Estimates, from a fitted model

For each compound: ML-estimated band gap [electron volts]; ML-estimated enthalpy of formation ΔH_f [eV/atom]; ML-estimated total thermal conductivity [W/mK]; ML-estimated average atomic volume [Å³/atom]
Rb2CoSe2 = 2.06 -1.0 1.18 31.7
Pb2.56Sn0.44O4 = 2.53 -1.3 1.13 17.37
NdCs4GeI6Cl3 = 2.83 -1.7 0.262 43.2
Te0.42MoSe1.58 = 1.44 -0.67 16.8 21.2
ErSb0.75As2.25S6 = 1.55 -0.70 0.88 22.6
CuAl5Se8 = 2.66 -1.0 2.40 23.5
KYO2 = 6.05 -3.1 6.6 15.93
RbTb9Zn4S18 = 2.59 -2.0 1.61 23.5
SnTe5 = 0.38 -0.12 4.67 33.4
CaZn2SbAs3 = 0.67 -0.47 1.32 22.8
SnS1.21Se0.79 = 1.72 -0.49 4.10 24.0
Cs4Sn3PbI11.4F0.6 = 1.31 -1.1 0.273 45.0
Sr6Si2H6O13 = 5.97 -2.6 1.73 12.52
La5P2S9Cl3 = 3.15 -1.9 1.23 24.5
Cd0.99Bi0.01O = 2.47 -1.3 6.8 13.03
GeRe2S6 (P21/c, No. 14) = 1.24 -0.53 14.2 19.32